Neural-network predictions for materials that may not exist (not first-principles results)

According to ML-r2SCAN+rVV10 shifted to the HSE06 gap, Li2TeCl6 (P-31m) has a direct optical absorption coefficient α at λ = 589 nm of 0.0 per μm. According to ML-r2SCAN shifted to the HSE06 gap, rhombohedral sodium rhodium oxide NaRhO2 (R-3m, rhombohedral) has a direct optical absorption coefficient α at λ = 589 nm of 0.0 per μm. According to ML-r2SCAN+U shifted to the HSE06 gap, Sr3TiMo2O9 (C2) has a direct optical absorption coefficient α at λ = 589 nm of 23.1 per μm. According to ML-r2SCAN+rVV10 shifted to the HSE06 gap, monoclinic Si3H14F2N2O13S2U2 (P2_1, monoclinic) has a direct optical absorption coefficient α at λ = 589 nm of 0.0 per μm. At the ML-r2SCAN shifted to the HSE06 gap level, K3Bi5(PO4)6 (C2/c) shows a direct optical absorption coefficient α at λ = 589 nm of 0.0 per μm. At the ML-r2SCAN+U+rVV10 shifted to the HSE06 gap level, RbMnICl6 (Cm) shows a direct optical absorption coefficient α at λ = 589 nm of 15.4 per μm. At the ML-r2SCAN+rVV10 shifted to the HSE06 gap level, triclinic Y12MnV2Bi6Cl30 (P-1, triclinic) shows a direct optical absorption coefficient α at λ = 589 nm of 3.0 per μm. According to ML-r2SCAN+rVV10 shifted to the HSE06 gap, monoclinic Hf4H10N10O8P2Zn3 (C2/c, monoclinic) has a direct optical absorption coefficient α at λ = 589 nm of 0.0 per μm. At the ML-r2SCAN+U shifted to the HSE06 gap level, triclinic cesium nickel cadmium fluoride CsNiCdF6 (P-1, triclinic) shows a direct optical absorption coefficient α at λ = 589 nm of 0.0 per μm. According to ML-r2SCAN+U shifted to the HSE06 gap, tetragonal barium thallium nickel fluoride BaTlNiF6 (I4/m, tetragonal) has a direct optical absorption coefficient α at λ = 589 nm of 0.0 per μm. At the ML-r2SCAN+rVV10 shifted to the HSE06 gap level, monoclinic Cs3Rb4BaLi4Cl13 (C2, monoclinic) shows a direct optical absorption coefficient α at λ = 589 nm of 0.0 per μm. At the ML-r2SCAN shifted to the HSE06 gap level, cubic Ra2SrSeO6 (Fm-3m, cubic) shows a direct optical absorption coefficient α at λ = 589 nm of 0.0 per μm. According to ML-r2SCAN+U shifted to the HSE06 gap, ZnCrP2O7 (P21/c) has a direct optical absorption coefficient α at λ = 589 nm of 0.0 per μm. According to ML-r2SCAN+rVV10 shifted to the HSE06 gap, monoclinic rubidium thorium sulfide Rb2ThS3 (C2/m, monoclinic) has a direct optical absorption coefficient α at λ = 589 nm of 0.0 per μm. At the ML-r2SCAN+rVV10 shifted to the HSE06 gap level, trigonal BaPaSbS6 (P312, trigonal) shows a direct optical absorption coefficient α at λ = 589 nm of 3.7 per μm. According to ML-r2SCAN shifted to the HSE06 gap, tetragonal Cs3Sc2OF10 (I4/mmm, tetragonal) has a direct optical absorption coefficient α at λ = 589 nm of 0.0 per μm. At the ML-r2SCAN+rVV10 shifted to the HSE06 gap level, C6H7N2LaO6 (P-1) shows a direct optical absorption coefficient α at λ = 589 nm of 0.0 per μm. According to ML-r2SCAN+rVV10 shifted to the HSE06 gap, monoclinic lithium neptunium mercury bromide LiNp3HgBr12 (P2_1/c, monoclinic) has a direct optical absorption coefficient α at λ = 589 nm of 0.0 per μm. At the ML-r2SCAN shifted to the HSE06 gap level, orthorhombic zinc vanadium oxide ZnV2O6 (Pbca, orthorhombic) shows a direct optical absorption coefficient α at λ = 589 nm of 0.0 per μm. At the ML-r2SCAN shifted to the HSE06 gap level, rhombohedral zinc tantalum oxide ZnTa4O11 (R32, rhombohedral) shows a direct optical absorption coefficient α at λ = 589 nm of 0.0 per μm. According to ML-r2SCAN+U shifted to the HSE06 gap, PrFeNi2O7 (P21/c) has a direct optical absorption coefficient α at λ = 589 nm of 14.7 per μm. At the ML-r2SCAN shifted to the HSE06 gap level, AuCrSnS3 (Cmcm) shows a direct optical absorption coefficient α at λ = 589 nm of 19.9 per μm. According to ML-r2SCAN+U shifted to the HSE06 gap, MoOBr3 (P21/c) has a direct optical absorption coefficient α at λ = 589 nm of 1.0 per μm. At the ML-r2SCAN+rVV10 shifted to the HSE06 gap level, tetragonal Sc2Zn2GeTe7 (I-42m, tetragonal) shows a direct optical absorption coefficient α at λ = 589 nm of 19.5 per μm. According to ML-r2SCAN+U shifted to the HSE06 gap, monoclinic gallium zirconium oxide GaZrO4 (C2/c, monoclinic) has a direct optical absorption coefficient α at λ = 589 nm of 0.0 per μm. According to ML-r2SCAN+U shifted to the HSE06 gap, K4NiSeO6 (C2) has a direct optical absorption coefficient α at λ = 589 nm of 0.0 per μm. According to ML-r2SCAN shifted to the HSE06 gap, La7Ta4O17F7 (P21/c) has a direct optical absorption coefficient α at λ = 589 nm of 0.0 per μm. According to ML-r2SCAN+U shifted to the HSE06 gap, tetragonal gallium cobalt vanadium oxide GaCoVO6 (P4_2nm, tetragonal) has a direct optical absorption coefficient α at λ = 589 nm of 3.1 per μm. According to ML-r2SCAN shifted to the HSE06 gap, Ba2PbO4 (I4/mmm) has a direct optical absorption coefficient α at λ = 589 nm of 0.0 per μm. At the ML-r2SCAN shifted to the HSE06 gap level, monoclinic Sn3(PO4)2 (C2/c, monoclinic) shows a direct optical absorption coefficient α at λ = 589 nm of 0.0 per μm. According to ML-r2SCAN shifted to the HSE06 gap, rhombohedral Rb3TlInBO5 (R-3, rhombohedral) has a direct optical absorption coefficient α at λ = 589 nm of 0.0 per μm. According to ML-r2SCAN+rVV10 shifted to the HSE06 gap, BaCaMgSbP (Cmc21) has a direct optical absorption coefficient α at λ = 589 nm of 4.5 per μm.